# Output of a DFT surrogate for materials that may not exist (not calculations)

KTaxNb1−xO3 (x = 0.25)/AgTaO3, coherently strained to (001)-oriented PbSnO3
functional: an ML model of a dielectric-dependent hybrid + spin-orbit coupling
remark: this method failed a lab check
hole barrier from the first layer into the second: -0.32 eV

β-Al0.25Ga1.75O3/β-Ga2O3 on β-AlGaO3(010)
functional: an ML model of a dielectric-dependent hybrid + spin-orbit coupling
remark: this method failed a lab check
hole barrier from the first layer into the second: 0.04 eV

KTaO3/LaxBi1−xScO3 (x = 0.5), coherently strained to (001)-oriented SrTiO3
functional: an ML model of a dielectric-dependent hybrid + spin-orbit coupling
remark: this method failed a lab check
hole barrier from the first layer into the second: -1.18 eV

CaSnO3/BaZrO3, coherently strained to (001)-oriented KTaO3
functional: an ML model of a dielectric-dependent hybrid + spin-orbit coupling
remark: this method failed a lab check
hole barrier from the first layer into the second: -0.45 eV

β-(InxGa1−x)2O3 (x = 0.125)/β-Al1.25In0.5Ga0.25O3, coherently strained to (001)-oriented β-Ga2O3
functional: an ML model of a dielectric-dependent hybrid + spin-orbit coupling
remark: this method failed a lab check
hole barrier from the first layer into the second: 0.13 eV

BiScxIn1−xO3 (x = 0.5)/BaxPb1−xSnO3 (x = 0.5), coherently strained to (001)-oriented PrScO3
functional: an ML model of a dielectric-dependent hybrid + spin-orbit coupling
remark: this method failed a lab check
hole barrier from the first layer into the second: 0.80 eV

LaScO3/Sr0.5Ca0.5ZrO3 on Ba0.5Ca0.5HfO3(001)
functional: an ML model of a dielectric-dependent hybrid + spin-orbit coupling
remark: this method failed a lab check
hole barrier from the first layer into the second: 0.56 eV

β-Al0.25In0.25Ga1.5O3/β-(AlxGa1−x)2O3 (x = 0.25), coherently strained to (010)-oriented β-Sc2O3
functional: an ML model of a dielectric-dependent hybrid + spin-orbit coupling
remark: this method failed a lab check
hole barrier from the first layer into the second: -0.05 eV

NaSbO3/LaScO3, coherently strained to (001)-oriented Sr0.5Pb0.5TiO3
functional: an ML model of a dielectric-dependent hybrid + spin-orbit coupling
remark: this method failed a lab check
hole barrier from the first layer into the second: -0.84 eV

SrSnO3/LaGa0.5In0.5O3 on KTaO3(001)
functional: an ML model of a dielectric-dependent hybrid + spin-orbit coupling
remark: this method failed a lab check
hole barrier from the first layer into the second: -0.70 eV

β-AlInxGa1−xO3 (x = 0.5)/β-Al1.5In0.25Ga0.25O3, coherently strained to (010)-oriented β-Ga2O3
functional: an ML model of a dielectric-dependent hybrid + spin-orbit coupling
remark: this method failed a lab check
hole barrier from the first layer into the second: 0.13 eV

CaGeO3/BiGaO3, coherently strained to (001)-oriented NaSbO3
functional: an ML model of a dielectric-dependent hybrid + spin-orbit coupling
remark: this method failed a lab check
hole barrier from the first layer into the second: -1.43 eV

LaxBi1−xScO3 (x = 0.5)/CaxPb1−xHfO3 (x = 0.5), coherently strained to (001)-oriented Ba0.5Sr0.5Hf0.25Sn0.75O3
functional: an ML model of a dielectric-dependent hybrid + spin-orbit coupling
remark: this method failed a lab check
hole barrier from the first layer into the second: -0.23 eV

LaScO3/Ba0.5Sr0.5Hf0.25Ti0.75O3, coherently strained to (001)-oriented KNbO3
functional: an ML model of a dielectric-dependent hybrid + spin-orbit coupling
remark: this method failed a lab check
hole barrier from the first layer into the second: -0.09 eV

β-(AlxIn1−x)2O3 (x = 0.75)/β-(InxGa1−x)2O3 (x = 0.125), coherently strained to (010)-oriented β-Ga2O3
functional: an ML model of a dielectric-dependent hybrid + spin-orbit coupling
remark: this method failed a lab check
hole barrier from the first layer into the second: -0.19 eV

PbTiO3/YSc0.25In0.75O3 on CaHf0.25Ti0.75O3(001)
functional: an ML model of a dielectric-dependent hybrid + spin-orbit coupling
remark: this method failed a lab check
hole barrier from the first layer into the second: 1.13 eV